All values below are estimates from a machine-learned model of what the named method would give, not calculations or measurements. Some random noise has been added.

For Se at a site normally held by Si at an interface site in the LaSn3/Si(001) stack (remark: an idealized interface), the interface segregation energy expected from surrogate r2SCAN is about -2.10 eV.
The segregation energy (energy change on moving the dopant from inside the semiconductor to its most stable interface site) for a single Pt interstitial where ZrSi2 meets Si(110) (remark: an idealized interface), according to surrogate r2SCAN, is about -2.3 eV.
[surrogate r2SCAN] The interfacial segregation energy for an interstitial O atom at the interface between Zr5Si3 and Si(111) (remark: an idealized interface) is about -0.6 eV.
According to surrogate HSE06, the capture energy (drop in energy on adding one neutral interstitial to the neutral cluster) for an extra Ru atom between lattice sites trapped by the dopant-decorated vacancy Mg3V in Ge equals about 1.91 eV.
Turning to one Pd atom in an interstitial position held at a cluster of three Al substituted next to a vacancy in silicon (remark: all defects neutral), the surrogate HSE06 binding energy of the added interstitial amounts to 2.92 eV.
Note on Co-ended CoSi(111) (FeSi structure) coated with Fe(110), with O impurities at 1.4e15 cm⁻² at the boundary (remark: not checked against measurements): impurity-modified work of separation with surrogate r2SCAN is about 1.41 J/m².
According to surrogate HSE06, the pair binding energy (neutral charge states, negative if unbound) for a pair of adjacent defects in monolayer WSe2 comprising one Hf atom adsorbed on the sheet and the Co_W substitutional defect equals 4.21 eV.
Surrogate r2SCAN puts the minimum segregation energy (interface minus semiconductor interior, at the most favourable site) for an interstitial Zn atom at the plane of contact between amorphous Ga0.9Al0.1O1.5 and Si(001) (remark: an idealized interface; a learned potential made the glass) at about -1.69 eV.
In surrogate r2SCAN, the interfacial dopant segregation energy associated with the TaB/Si(110) interface with As on the Si sublattice (remark: an idealized interface) is -0.8 eV.
In the surrogate HSE06 description of La substituting for W and Cr at an interstitial site in adjacent positions in the bulk 2H-WS2 lattice, the neutral-pair binding energy is 2.0 eV.
Checked the surrogate r2SCAN interfacial work of separation (both surfaces relaxed, impurity retained by the one that binds it more strongly) for the Mg(0001)/rhombohedral MoB2-type MoB2(10-14) interface after the addition of O at 12.0 atoms per nm² (remark: not checked against measurements) and got 0.6 J/m2.
The short answer is that the surrogate r2SCAN interfacial dopant segregation energy for PtGa2 on Ge(111) with the Zn_Ge substitutional defect at the interface (remark: an idealized interface) is -0.5 eV.
Evaluating the interstitial trapping energy for the complex formed when the Pd interstitial joins the Ga4V complex in silicon (remark: all defects neutral) with surrogate HSE06 gives 2.23 eV.
